crystal & functional & remark & hole barrier from RbTbS$_2$ into TiS$_3$ [eV] \\
\hline
R-3m RbTbS2(0001) on P21/m TiS3(001) & ML-r2SCAN+rVV10 with HSE06 band edges & 4f levels left out & 0.53 \\